Predictions of a model fitted to DFT for materials that may not exist (not calculations)

With ML-r2SCAN, we obtain for the (110) surface plane of AgZnAlTe3 (I-42d, tetragonal) an IP of 5.51 eV.
With an ML model of the study of a defect (r2SCAN, against HSE06's band edges), we obtain for interstitial H in YTa3N6 (P21/m) (remark: further charges may be stable) a ΔHf of the defect at EF = E_VBM + Eg/2 in its most favorable growth limit of 0.21 eV.
With ML-r2SCAN+rVV10, we obtain for Ba3PbBr8 (Pnnm, orthorhombic) an effective mass of electrons of 1.32 mₑ.
Calculations on S on F's site in K3Zn2F7 (I4/mmm) with ML-HSE06 (remark: further charges may be stable) yield a (+/0) thermodynamic transition level above the valence band edge of 1.78 eV.
Calculations on Li3AlMo2O6(SbO4)2 (P-1, triclinic) with ML-r2SCAN yield a hole effective mass mh* of 7.3 mₑ.
With ML-r2SCAN, we obtain for a neutral vacant gallium site in LaNiGa (Pnma, orthorhombic) (Ga-rich) an E_form of 1.96 eV.
Calculations on Fe and S on each other's sites in Ni2FeS3 (Pmmn) (charge: 0) with ML-r2SCAN+rVV10 yield a formation energy of a pair of neighbouring anti-site defects of 3.91 eV.
With ML-r2SCAN, we obtain for amorphous hafnium tantalum silicon lanthanum oxide (Ta/(Hf+Ta+Si+La) = 0.23, Si/(Hf+Ta+Si+La) = 0.15, La/(Hf+Ta+Si+La) = 0.11) (remark: a learned potential made the glass) an ε(0) of 16.5.
With ML-r2SCAN, we obtain for CuGaSi2AsP3 (P1, triclinic) a predicted band gap Eg of 1.02 eV.
Calculations on the Nb–Au antisite pair in Nb12AuAl3 (Pmmm, orthorhombic) (charge: 0) with ML-r2SCAN yield a formation energy of a pair of neighbouring anti-site defects of 0.12 eV.
With ML-r2SCAN, we obtain for the (110) surface of OsPd3Si2 (P-4m2) a WF of 4.84 eV.
Calculations on Rb2K2HgSb2 (R-3m) with ML-r2SCAN+rVV10 yield an effective mass of electrons of 0.28 mₑ.